# Values estimated by a neural network

Calculations on orthorhombic NdMo₂Fe₁₀ [Immm] with ML-DFT-r2SCAN yield an elastic constant C13 of 102 GPa. Calculations on orthorhombic NbRhPdAu [Pmmm] with ML-DFT-r2SCAN yield an elastic constant C13 of 182 GPa.